Rough figures, taken from calculations and perturbed at random

formula	system	functional	remark	binding energy Eb (C_O^{••••••} + Ta_Hf^{•} → (C_O-Ta_Hf)^{•••••••}, positive if bound) [eV]
ferroelectric orthorhombic HfO2	C on the O site adjacent to Ta on the Hf site	approximate hybrid DFT (HSE06)	C_O–Ta_Hf(+7) may not be converged; the host may rearrange around C_O(+6); C_O(+6) may not be converged	-1.17